Surrogate-model predictions

surrogate r2SCAN+rVV10 run on zinc telluride (110) (F-43m)/RbLaS2(10-14) (R-3m) interface finished: W_sep = 0.4 J/m²
surrogate r2SCAN+rVV10 run on molybdenum dioxide (101) (P4_2/mnm)/silica(10-10) (P3_221) interface (remark: this method failed a lab check: work of separation) finished: W_sep = 3.9 J/m²
surrogate r2SCAN+rVV10 run on tungsten carbide (10-11) (P-6m2)/Pd3Sn(110) (Pm-3m) interface finished: W_sep = 3.8 J/m²
surrogate r2SCAN+rVV10 run on strontium(111)/La-terminated lanthanum oxyorthosilicate (010) (remark: this method failed a lab check: a work of adhesion's change between two substrates) finished: W_sep = 0.8 J/m²
surrogate r2SCAN+rVV10 run on Pm-3m LaCd(110) on I41/amd Mo2N(100) finished: W_sep = 2.4 J/m²
surrogate r2SCAN+rVV10 run on ScRh3(111) (Pm-3m)/hafnium diselenide (0001) (P-3m1) interface (remark: this method failed a lab check: work of separation) finished: W_sep = 1.5 J/m²
surrogate r2SCAN+rVV10 run on CuAl(10-1) (C2/m)/vanadium phosphide (10-10) (P6_3/mmc) interface finished: W_sep = 2.1 J/m²
surrogate r2SCAN+rVV10 run on Pm-3m HfIr3(111) on P63/mmc Ru(0001) finished: W_sep = 6.1 J/m²
surrogate r2SCAN+rVV10 run on aluminum(111) (Fm-3m)/dimolybdenum nitride (101) (I4_1/amd) interface finished: W_sep = 4.5 J/m²
surrogate r2SCAN+rVV10 run on La10Si8O3(10-10) (P6/mmm)/tristrontium silicate (110) (P4/ncc) interface (remark: this method failed a lab check: work of separation) finished: W_sep = 1.2 J/m²
surrogate r2SCAN+rVV10 run on LaZn(110) (Pm-3m)/scandium diboride (0001) (P6/mmm) interface finished: W_sep = 4 J/m²
surrogate r2SCAN+rVV10 run on C2/m NbSb2(001) on P63/mmc Tm(0001) finished: W_sep = 3.3 J/m²